Estimates, from a fitted model

For each compound: ML-estimated band-gap energy [eV]; ML-estimated volume per atom [Å^3]
NiCe2(ON)2 1.2, 13.11
Pb0.04Mn0.96I2 3.9, 34.6
ZrNi0.4Co0.6O3 2.8, 11.22
Sr2AlBiSe5 1.9, 27.5
Ca2Sr2RuO6 1.2, 13.68
KNb2TaSe10 0.9, 25.3
Sr2AlOsO6 1.4, 11.72
Cs7CaPt3I21 1.4, 41.4
VAg2I3O10.78Te0.22 2.5, 14.76
Na0.6Li0.4FeO2 2.0, 10.44
Ru0.94Bi0.06Cl2O 1.0, 19.33
La3CoAl0.8Sb0.2S7 1.6, 22.5
LiVH2O4 3.4, 10.58
Ce3W2S8I 1.1, 23.1
ordered CaSn0.5Ge0.5P2 1.6, 23.7
Sb6I4O19 2.7, 15.46